Neural-network predictions for known or invented materials (not first-principles results):

Calculations on Cs3OsF6 (R-3m) with ML-r²SCAN+U yield a hole eff. mass of 35 mₑ.
With ML-r²SCAN+rVV10, we obtain for Nd2HfS5 (No. 62) a hole eff. mass of 0.69 mₑ.
Calculations on Si3SnTe5S7 (No. 12) with ML-r2SCAN yield a hole eff. mass of 1.09 mₑ.
With ML-r²SCAN+U, we obtain for Mn3W(PO4)6 (No. 146) a hole eff. mass of 15.1 mₑ.